Values estimated by a neural network (not calculations):

Th3Pd5-type Si5Y3 | ML-r²SCAN | E_form: -0.69 eV per atom
chalcopyrite As2BeGe | ML-optB86b-vdW | E_form: -0.18 eV per atom
NbTi4V3 (#47) | ML-r²SCAN | E_form: 0.03 eV per atom
Mn4Sb12Sn (#204) | ML-r²SCAN | E_form: -0.01 eV per atom